Values estimated by a neural network for known or invented materials (not calculations)

TaN(10-11) [P-62m] grown on tetragonal Ca3BN3(110) by ML-r²SCAN+rVV10 (remark: this method failed a lab check) => work of separation 1.78 J/m²
trigonal PtSe2(0001) grown on cubic TiC(100), coincidence cell 2 by ML-r²SCAN+rVV10 (remark: this method failed a lab check) => work of separation 0.59 J/m²
cubic Ta(110) grown on tetragonal BaHBr(001) by ML-r²SCAN+rVV10 (remark: this method failed a lab check) => work of separation 0.63 J/m²
I4/mcm CuAl2(110) on P42/mnm ZnF2(100), fit 2 by ML-r²SCAN+rVV10 (remark: this method failed a lab check) => work of separation 1.32 J/m²
P-4m2 Si3Ge(110) [diamond structure (100)] on Fm-3m AgCl(100) by ML-r²SCAN+rVV10 (remark: this method failed a lab check) => work of separation 1.30 J/m²
tetragonal W2B(101) grown on tetragonal Ga2AsP(001) [zincblende (100)] by ML-r²SCAN+rVV10 (remark: this method failed a lab check) => work of separation 3.02 J/m²
tetragonal NdOCl(001) grown on cubic GaAs(111)A, coincidence cell 2 by ML-r²SCAN+rVV10 (remark: this method failed a lab check) => work of separation 0.46 J/m²
Pm-3n V3Sn(110) on F-43m BAs(110) by ML-r²SCAN+rVV10 (remark: this method failed a lab check) => work of separation 4.14 J/m²